Machine-learning estimates, not calculations

* 2H-AlN, Ca on Al's site next to Mo on Al's site: surrogate HSE06 (remark: shallow levels aren't counted) transition level above valence band (0/-1) 3.88 eV
* β-Ga2O3, selenium at an oxygen site next to an extra, interstitial gallium atom: ML-predicted HSE06 (remark: shallow levels aren't counted) transition level above valence band (+3/+1) 3.58 eV
* monoclinic HfO2, single Ca atom replacing Hf immediately neighbouring Li substituting for Hf: ML-estimated HSE06 (remark: shallow levels aren't counted) position of the -3/-5 level above the VBM 2.53 eV
* theta-Al2O3 (C2/m), Mn_i defect and Re on the Al sublattice on neighbouring sites: ML-estimated HSE06 (remark: shallow levels aren't counted) +3/+2 charge-state transition energy above the VBM 2 eV
* beta-Si3N4, vacancy left by a missing Si atom directly beside the Na_Si substitutional defect: ML-HSE06 (remark: shallow levels aren't counted) transition level above valence band (0/-1) 1.25 eV
* crystalline InGaZnO4, with Ga and Zn ordered in rows, zinc vacancy beside titanium in place of one indium atom: surrogate HSE06 (remark: shallow levels aren't counted) ε(+1/-1) referenced to the valence band edge 0.86 eV
* diamond, interstitial Cu next to interstitial Ni: ML-predicted HSE06 (remark: shallow levels aren't counted) position of the +2/+1 level above the VBM 0.66 eV
* baddeleyite (ZrO2), complex of In in place of one Zr atom and substitutional W on the Zr sublattice: ML-estimated HSE06 (remark: shallow levels aren't counted) E(+1/0) − E_VBM 3.17 eV
* α-GaN, In on Ga's site next to Re on Ga's site: estimated HSE06 (remark: shallow levels aren't counted) transition level above valence band (0/-1) 3.04 eV
* zinc-blende GaAs, Ca replacing a Ga atom paired with substitutional Ga on the As sublattice: surrogate HSE06 (remark: shallow levels aren't counted) ε(-1/-2) above the valence band maximum 1.08 eV
* 4H-SiC (P63mc), single Cl atom replacing Si paired with the B-on-C substitution at nearest-neighbour distance: ML-HSE06 (remark: shallow levels aren't counted) transition level above valence band (+1/0) 1.88 eV
* alpha-quartz SiO2 (P3221), Re on Si's site next to interstitial C: surrogate HSE06 (remark: shallow levels aren't counted) transition level for 0/-1 relative to the VBM 5.06 eV
* HfZrO4 (Pc), Sc in place of one Hf atom paired with Zn at a Zr site, an ordered alloy: ML-HSE06 (remark: shallow levels aren't counted) position of the -1/-3 level above the VBM 1.49 eV